Properties predicted by machine learning for known or invented materials:

According to ML-DFT (r2SCAN), LiLa2S3 (P-3m1, #164) has a volume-normalized absorption cross section of a small nanosphere in water (700–1350 nm) of 17.5 μm²/μm³. According to ML-r2SCAN+rVV10 shifted to the HSE06 gap, Sr3AlGaAs4 (P-62m, #189) has a direct absorption edge (α = 1 μm⁻¹) of 1.42 eV. According to ML-hybrid DFT (HSE06), Ga4Ge3O12 (Pnma, #62) has a mean atomic volume of 11.4 Å3/atom. At the ML-DFT (r2SCAN) level, Sm2Cr15In2N3 (R-3m) shows a Fermi-level density of states of 0.397 per eV per atom.